Estimated by a model fitted to DFT

Calculations on FeNi₃(100)/Hf₃Si₂(110) with surrogate r2SCAN+rVV10 yield a work of separation of 4.4 J/m².
Calculations on Ni(001)/AlF₃(112̄0) with surrogate r2SCAN+rVV10 (remark: this method failed a lab check: a work of adhesion's change between two substrates) yield a work of separation of 0.4 J/m².
Calculations on Tl(0001)/W₂B(101) with surrogate r2SCAN+rVV10 (remark: this method has passed no lab check, and failed one on pairs that react) yield a work of separation of 2.03 J/m².
Calculations on Pbcn Rh2S3(100) on F-43m HfPdSn(110) with surrogate r2SCAN+rVV10 yield a work of separation of 2.3 J/m².